Estimates for ideal, clean interfaces

## P4/mmm NbRu(101) on I-42d AgGaTe2(110)
ML-predicted r²SCAN+rVV10 results
remark: this method failed a lab check: work of separation
interfacial work of separation: 2.15 J/m^2

## TiGe2(001) [Fddd]/PbSe(100) [Fm-3m] interface
ML-predicted r²SCAN+rVV10 results
remark: this method failed a lab check: work of separation
interfacial work of separation: 0.95 J/m^2

## NbB2(0001) [P6/mmm]/YMg(110) [Pm-3m] interface
ML-predicted r²SCAN+rVV10 results
interfacial work of separation: 4.06 J/m^2

## Pm-3m Ni3Si(110) on I4/m Nb5Te4(100)
ML-predicted r²SCAN+rVV10 results
interfacial work of separation: 2.19 J/m^2

## NbGe2(0001) [P6_222]/Y3GaO6(110) [Cmc2_1] interface
ML-predicted r²SCAN+rVV10 results
remark: this method failed a lab check: work of separation
interfacial work of separation: 1.03 J/m^2

## TiSi2(021) [Cmcm]/TaS3(10-1) [P2_1/m] interface
ML-predicted r²SCAN+rVV10 results
interfacial work of separation: 0.85 J/m^2

## Ti5Si3(10-10) [P6_3/mcm]/CdS(11-20) [P6_3mc] interface
ML-predicted r²SCAN+rVV10 results
remark: this method failed a lab check: work of separation
interfacial work of separation: 2.33 J/m^2

## GaAs(100) [F-43m]/Cu2WS4(001) [I-42m] interface
ML-predicted r²SCAN+rVV10 results
interfacial work of separation: 0.5 J/m^2

## TaRu(101) [P4/mmm]/CaMg2Bi2(10-11) [P-3m1] interface
ML-predicted r²SCAN+rVV10 results
remark: this method failed a lab check: work of separation
interfacial work of separation: 1.69 J/m^2

## TiN(001)/calcite-type CaCO3(10−14) stack
ML-predicted r²SCAN+rVV10 results
remark: this method failed a lab check: a work of adhesion's change between two substrates
interfacial work of separation: 0.77 J/m^2

## Zr5Si3(0001) [P6_3/mcm]/HoHg(111) [Pm-3m] interface
ML-predicted r²SCAN+rVV10 results
interfacial work of separation: 2.76 J/m^2

## NiSb(10-10) [P6_3/mmc]/ScSb(100) [Fm-3m] interface
ML-predicted r²SCAN+rVV10 results
interfacial work of separation: 0.67 J/m^2

## AuZn(100) [Pm-3m]/Nb(111) [Im-3m] interface
ML-predicted r²SCAN+rVV10 results
interfacial work of separation: 3.71 J/m^2

## TbAs(100) [Fm-3m]/TiTc(100) [Pm-3m] interface
ML-predicted r²SCAN+rVV10 results
interfacial work of separation: 2.97 J/m^2

## P6/mmm NdGa2(10-11) on Pm-3n V3Si(111)
ML-predicted r²SCAN+rVV10 results
interfacial work of separation: 3.28 J/m^2

## Ti(0001) [P6_3/mmc]/AcOBr(001) [P4/nmm] interface
ML-predicted r²SCAN+rVV10 results
remark: this method failed a lab check: work of separation
interfacial work of separation: 0.64 J/m^2

## MnIr(112) [P4/mmm]/SrRuO3(010) [Pnma] interface
ML-predicted r²SCAN+rVV10 results
interfacial work of separation: 3.59 J/m^2

## In(101) [I4/mmm]/HfO2(10-1) [P2_1/c] interface
ML-predicted r²SCAN+rVV10 results
remark: this method failed a lab check: work of separation
interfacial work of separation: 0.64 J/m^2

## Nb2AlC(0001) [P6_3/mmc]/CaSnO3(001) [Pnma] interface
ML-predicted r²SCAN+rVV10 results
remark: this method failed a lab check: work of separation
interfacial work of separation: 4.2 J/m^2

## Al(001)/tungsten carbide-type MoC(10−10) stack
ML-predicted r²SCAN+rVV10 results
remark: this method has passed no lab check, and failed one on pairs that react
interfacial work of separation: 3.63 J/m^2

## Ag(100) [Fm-3m]/Ir(100) [Fm-3m] interface
ML-predicted r²SCAN+rVV10 results
interfacial work of separation: 3.34 J/m^2

## V(110)/GeO2(101) (rutile type) stack
ML-predicted r²SCAN+rVV10 results
remark: this method failed a lab check: a work of adhesion's change between two substrates
interfacial work of separation: 5.23 J/m^2

## LaRh2(100) [Fd-3m]/K(111) [Im-3m] interface
ML-predicted r²SCAN+rVV10 results
interfacial work of separation: 0.99 J/m^2

## Mo3Si(111) [Pm-3n]/K2PdCl6(111) [Fm-3m] interface
ML-predicted r²SCAN+rVV10 results
remark: this method failed a lab check: work of separation
interfacial work of separation: 2.2 J/m^2